## trigonal TaRh2B2 [P3_1, trigonal]
ML-r2SCAN results
shear modulus of elasticity: 92 GPa

## tetragonal Cu8Ge [I4/mmm, tetragonal]
ML-r2SCAN results
shear modulus of elasticity: 49 GPa

## rhombohedral Pd2NiCu [R3m, rhombohedral]
ML-r2SCAN results
shear modulus of elasticity: 64 GPa

## ScCu3Ge [I4mm]
ML-r2SCAN results
shear modulus of elasticity: 42 GPa